Approximate values from a learned model for materials that may not exist (not calculations).

Compound	Symmetry	System	Theory	Result
FeMoSbO6	P4_2nm	absolute temperature 300 K	ML-r²SCAN+U	κ_L along c 12.3 W/(m K)
SrPtAu	Imma	-	ML-DFT (r2SCAN)	figure of merit ρ_0λ 27.6 ×10⁻¹⁶ Ω m²
Nb2O5	Cmcm	-	ML-r²SCAN + spin-orbit coupling	conduction band spin-splitting energy 0.0 meV
Pd4N3P	P4/mmm	-	ML-DFT (r2SCAN)	plasmonic quality factor −ε_1/ε_2 at 633 nm 0.20
Sr5As2	C2/c	-	ML-r²SCAN+rVV10	imaginary part of the interband dielectric function at 1.25 eV 8.2
Al4Sb3P	P-43m	-	ML-r²SCAN and r²SCAN+rVV10	sub-gap reflectivity R 0.261
Cu2Mg7O9	P-1	(1-21) facet	ML-DFT (r2SCAN)	estimated surface band gap 0.74 eV
MnCuPd2	Cmce	-	ML-DFT (r2SCAN)	average imaginary part of the interband relative permittivity (800–2500 nm) 29.1